Task: estimate the ML-r2SCAN meta-GGA result for the (103) surface of K5OBrCl2 in Immm.
Answer: ionization potential 2.66 eV

Task: estimate the ML-r2SCAN meta-GGA result for a (101)-oriented Mg$_5$VN$_5$ surface in Pbcm, #57.
Answer: ionization potential 3.64 eV

Q: What does ML-r2SCAN meta-GGA give for a (110)-oriented Y$_2$GeO$_3$S$_2$ surface in I4/m, #87?
A: The ionization potential is 6.20 eV.

Q: What does ML-r2SCAN+rVV10 give for a (100)-oriented surface of arsenious sulfide (As$_2$S$_3$) in Pnma, #62?
A: The ionization potential is 5.64 eV.

Q: What does ML-r2SCAN+rVV10 give for a (010)-oriented CaMgGe$_8$S$_{10}$ surface in P2$_1$/c, #14?
A: The ionization potential is 5.11 eV.

Q: What does ML-r2SCAN+U give for the (2-1-13) surface of La6TeO12 in R-3?
A: The ionization potential is 5.46 eV.

Q: What does ML-r2SCAN meta-GGA give for a (10$\bar{1}$7)-oriented surface of copper monoxide (CuO) in R3m, #160?
A: The ionization potential is 5.24 eV.

Task: estimate the ML-r2SCAN meta-GGA result for a (112)-oriented La$_3$InO$_6$ surface in Cmc2$_1$, #36.
Answer: ionization potential 5.20 eV

Task: estimate the ML-r2SCAN+rVV10 result for a (0001)-oriented Sn$_2$TeBr$_2$ surface in R$\bar{3}$m, #166.
Answer: ionization potential 5.73 eV

Q: What does ML-r2SCAN meta-GGA give for a (010)-oriented Na$_4$Np$_2$MnSbO$_{10}$ surface in P$\bar{1}$, #2?
A: The ionization potential is 3.38 eV.

Q: What does ML-r2SCAN+rVV10 give for a (010)-oriented Fr$_4$SrZnTe$_4$ surface in I222, #23?
A: The ionization potential is 3.68 eV.

Q: What does ML-r2SCAN+U give for the (010) surface of FeSbO4 in Pmmn?
A: The ionization potential is 7.92 eV.

Q: What does ML-r2SCAN meta-GGA give for the (10-14) surface of KZn4P3 in R-3m?
A: The ionization potential is 3.66 eV.

Q: What does ML-r2SCAN+rVV10 give for a (001)-oriented ZnCdS$_2$ surface in P$\bar{4}$m2, #115?
A: The ionization potential is 5.96 eV.

Task: estimate the ML-r2SCAN meta-GGA result for a (210)-oriented Ba$_2$HgSe$_3$ surface in Pnma, #62.
Answer: ionization potential 4.60 eV

Q: What does ML-r2SCAN+rVV10 give for the (110) surface of C10H12N8S2Zn in C2/c?
A: The ionization potential is 6.31 eV.